Estimated by a model fitted to DFT

ML-HSE06 gives Sc substituting for Si next to a single O interstitial in 4H-SiC (space group P63mc) (remark: shallow levels aren't counted) a transition level above valence band (0/-1) of 1.07 eV. ML-HSE06 predicts that substitutional Re on the Ga site and one Cl atom in place of a host P atom on neighbouring sites in zinc-blende GaP (remark: shallow levels aren't counted) has a E(0/-1) − E_VBM of 1.97 eV.